Properties predicted by machine learning for known or invented materials (not first-principles results):

At the ML-r2SCAN level, Sr$_2$Y$_2$O$_5$ (#55) shows a direction-averaged phonon thermal conductivity of the isotopically pure crystal at room temperature from the Boltzmann transport equation with r2SCAN of 5 W/(m·K).
At the ML-r2SCAN level, Zn$_2$Rh$_{12}$Si$_7$ (#147) shows a plasma energy ħω_p of 2.5 eV.